Learned estimates of DFT results

At the ML-PBEsol level, trigonal GaMnCrC (P-3m1, #164) shows a G of 111 GPa.

At the ML-r²SCAN with HSE06 band edges level, a substitutional chromium impurity at the silicon site in tetragonal SnZn2SiP4 (I-4, #82) (optimal growth conditions for forming the defect) (remark: further charges may be stable) shows an E_form (EF at midgap) of 1.2 eV.

According to ML-r2SCAN, crystalline TiWC2 deposited on a-HfO2, interfacial oxygen 4.5 nm⁻² (remark: a learned potential made the glass) has an unrelaxed work of adhesion of 3.2 J/m².

According to ML-r²SCAN+rVV10, CsNa2Al2In4Bi3 (Pmma) has a heat of formation of -0.2 eV atom⁻¹.

According to ML-r2SCAN, monoclinic Al4Au7La3 (C2/m, #12) has a heat of formation of -0.7 eV atom⁻¹.

According to ML-r2SCAN, UO_x-inserted amorphous SiO2/HfO2 at a cation dose of 3.6×10¹⁴ cm⁻² (remark: a learned potential made the glass; this method failed a lab check; the HfO2 is largely crystalline) has a change in threshold voltage of -0.26 V.

At the ML-r2SCAN level, a (20-1)-oriented surface of monoclinic LiSr3Rb2Cs3P6O21 (C2/c, #15) (from the bulk band edges) shows an IP of 5.7 eV.

According to an ML model of the study of a defect (r²SCAN, against HSE06's band edges), Sn on N's site in Mg8ZnN6 (P63/mcm) (remark: further charges may be stable) has a mid-gap defect formation energy in the most favourable chemical-potential limit of 5.5 eV.

At the ML-r2SCAN level, triclinic Al3Ti3C (P1, #1) shows a predicted Eg of 0.0 eV.

According to an ML model of a dielectric-dependent hybrid with spin–orbit coupling, a PbTiO3/Ba0.5Ca0.5SnO3 heterostructure on a (001) SrTiO3 substrate (remark: this method failed a lab check) has a barrier height for electrons going from PbTiO3 to Ba0.5Ca0.5SnO3 of 0.2 eV.

At the ML model of a dielectric-dependent hybrid with spin–orbit coupling level, AgNbO3/KTaO3 on K0.5Ag0.5NbO3(001) (remark: this method failed a lab check) shows a barrier height for holes going from AgNbO3 to KTaO3 of 0.9 eV.

According to ML-r²SCAN+rVV10 with HSE06 band edges, TaO2(100) on BaGeF6(11-20) (remark: this method failed a lab check) has an n-type Schottky barrier height of 1.4 eV.

According to ML-r2SCAN, monoclinic Al2Cu2Te3Se (C2, #5) has an ion-clamped dielectric constant (r²SCAN) of 8.

According to ML-r2SCAN, a (10-12)-oriented surface of trigonal Al2K2Sb2S9 (P-3c1, #165) has a surface energy γ of 0.2 J/m².

According to ML-r2SCAN, Ru in dilute solid solution in cubic Cu (Fm-3m, #225) has a solution energy relative to the elemental solute of 1.1 eV.

At the ML-r2SCAN level, tetragonal Ni2MnMgC (P4/mmm, #123) shows a heat of formation of -0.1 eV atom⁻¹.

According to ML-r²SCAN+U+rVV10, monoclinic CrIn2F5 (C2/m, #12) has a hole effective mass of 1.0 m₀.

At the ML-HSE06 level, monoclinic Cd2Si3O8 (C2/m, #12) shows an electronic contribution to the dielectric constant of 3.3.

According to ML-r2SCAN, amorphous SiO2/HfO2 with an oxide layer of 75% Cs and 25% Rb (remark: a learned potential made the glass; this method failed a lab check; the HfO2 is largely crystalline) has a change in threshold voltage of -2.19 V.

At the ML-HSE06 level, a substitutional chlorine impurity at the oxygen site in monoclinic WBaTeO5F2 (P21/c, #14) (remark: further charges may be stable) shows a (0/+1) level relative to the valence band maximum of 3.0 eV.

At the ML-RPBE level, the (311) surface of NiSi2 (Fm-3m) shows an adsorption energy of atomic chlorine at the GGA-RPBE level of -0.7 eV.

At the ML-r2SCAN level, orthorhombic SnBeCs2 (Cmcm, #63) shows a G of 6 GPa.

According to ML-r²SCAN+rVV10, amorphous Hf53La28Ti19 oxide (remark: a learned potential made the glass) has a density (d) of 7.5 g cm⁻³.

At the ML-r²SCAN with HSE06 band edges level, the Hf2Pd/4H-SiC(000-1) interface (remark: this method failed a lab check) shows an n-type Schottky barrier height of 1.0 eV.